Values estimated by a neural network for known or invented materials (not calculations)

P₁₆Cl₁₄INO [P2₁] was studied in ML-r2SCAN+rVV10, where its electron effective mass m* equals 6.7 m0.

H in an interstitial position (Hᵢ) in copper cadmium germanium selenide [I4̄2m] was studied in ML-HSE06 (remark: further charges may be stable), where its (1+/0) level relative to the valence band maximum equals 0.85 eV.

Within ML-HSE06, Pr3SbSe3 [I4132] (remark: 4f levels left out) is found to have a predicted E_gap of 0.73 eV.

amorphous ZnO-In₂O₃-Al₂O₃-Ga₂O₃ (molar ratio 62.1:15.9:11.7:10.3) was studied in ML-r2SCAN+rVV10 (remark: a learned potential made the glass), where its formation energy per atom equals -1.98 eV atom⁻¹.

Within ML-r2SCAN, the (01-12) surface of La2MoO6 [P-3c1] (from the bulk band edges) is found to have a VBM depth below vacuum of 6.22 eV.

A (100) slab of LaScW₂C₃ [Cm] was studied in ML-r2SCAN, where its energy of hydrogen adsorption with the regularized-restored SCAN (r²SCAN) functional equals -1.24 eV.

Fe in dilute solid solution in titanium [P6₃/mmc] was studied in ML-r2SCAN, where its solution enthalpy referenced to the pure solute element equals 0.63 eV.

Within ML-r2SCAN with hybrid band edges, amorphous HfZrO4 on monolayer WSe2 (remark: a learned potential made the glass; this method failed a lab check) is found to have a conduction band step from WSe₂ to HfZrO₄ of 1.26 eV.